compound; space group; theory; predicted band gap [eV]
O₈STe₃; P1̄; ML-DD-r2SCANH with spin-orbit coupling; 4.98
Au₂S₂Se; C2/m; ML-DFT-HSE06; 0.25